# Neural-network predictions for materials that may not exist

ML-r2SCAN run on ScZrGa₂ [#123] finished: elastic constant (C11) = 135 GPa
ML-r2SCAN run on Ca₂MgAu₂Ag₃ [#160] finished: elastic constant (C11) = 93 GPa
ML-r2SCAN run on Ba₄Zr₆Zn₅In₁₅ [#5] finished: elastic constant (C11) = 114 GPa
ML-r2SCAN run on Ga₅Ge₆Pd₈Ru₁₅ [#47] finished: elastic constant (C11) = 342 GPa
ML-r2SCAN run on In2AlF9 [P-3m1] finished: elastic constant (C11) = 175 GPa
ML-r2SCAN run on Sr₂TiSi₃ [#69] finished: elastic constant (C11) = 131 GPa
ML-r2SCAN+U run on MnAl2S2(PO4)6 [R-3] finished: elastic constant (C11) = 117 GPa
ML-r2SCAN run on Ta3Ga [P42/n] finished: elastic constant (C11) = 280 GPa
ML-r2SCAN+rVV10 run on Ba₂CaScSb₄ [#10] finished: elastic constant (C11) = 66 GPa
ML-r2SCAN run on Mg2AgSn4Au3 [I4/mmm] finished: elastic constant (C11) = 85 GPa
ML-r2SCAN run on ScMnSn₃Sb₂As₂Pd₃ [#72] finished: elastic constant (C11) = 125 GPa
ML-r2SCAN+rVV10 run on ScPSe3O [P3] finished: elastic constant (C11) = 79 GPa
ML-r2SCAN run on InZrGa₂ [#123] finished: elastic constant (C11) = 138 GPa
ML-r2SCAN run on Ba₂SrMg₂Be₄Au₄ [#11] finished: elastic constant (C11) = 76 GPa
ML-r2SCAN+rVV10 run on NiSb₃S₈ [#107] finished: elastic constant (C11) = 80 GPa
ML-r2SCAN run on Zr4SiSb3Rh4 [F-43m] finished: elastic constant (C11) = 213 GPa